amorphous 37.9In2O3·41.4SiO2·20.7HfO2 by ML-r2SCAN (remark: a learned potential made the glass) => static dielectric constant 12.4
monoclinic C8H10Br2 (C2/c, No. 15) by ML-r2SCAN+rVV10 => hole mass 3.9 m_e